Estimates, from a fitted model

For each compound: ML-estimated formation enthalpy [eV atom⁻¹]; ML-estimated Debye temperature θ_D [K]; ML-estimated bulk modulus [GPa]; ML-estimated mean atomic volume [Å³]
Bi6Sr4O13 -1.96 234 45.7 17.58
Sr0.4Ba0.6S2 -1.68 231 42.5 27.1
Y3Ba3Ge2I8Cl15 -1.92 157 18.9 32.9
Zr4GeC3O13 -2.66 469 130 12.74
Mo1.53Ir1.47 -0.30 434 306 14.64
Be2Ge -0.09 707 101 12.40
Mn17Ho2 -0.07 381 103 14.20
TlMn2 0.12 228 69 17.38
Nd3O4 -3.75 348 136 15.72
RuSrSeO6 -1.61 379 93 13.40
CoLa (space group Pm-3m) -0.08 183 56 23.0
RuH2SO5 -1.20 365 45.5 10.26
EuCa3H12Cl6O7 -1.81 307 31.8 13.71
CsAs3PbO9 -1.53 279 43.8 16.36
BaV2ZnO7 -2.55 333 54 14.03
LiTe2 -0.53 195 26.6 27.0
SrWS4 -1.14 208 36.7 25.2
La0.86Y0.14H3 -0.61 407 68 11.02
Ir5Rh -0.01 417 333 14.03
CoSb6Pt -0.28 254 99 24.4
Be1.9Ca0.1C -0.34 1361 171 7.61
BaH4P2O8 -2.18 347 36.6 11.47
Al5La3O12 -3.62 576 154 12.21
Cs6Sr3Cd2S8 -1.59 181 26.0 33.2
CuAs0.02P0.98O5.5H4 -1.47 433 44.5 9.25
Ge2Pd -0.34 257 118 16.96
Pd4Eu -0.49 239 129 17.72
YBr2 -1.93 180 21.6 30.3
GdCo0.96Ni0.04O2.968 -2.59 454 179 10.61
DyAgRb2Cl6 -2.12 173 24.6 29.6
SrB2H8 -0.36 368 24.8 10.14
Y2Zr -0.06 248 52 29.4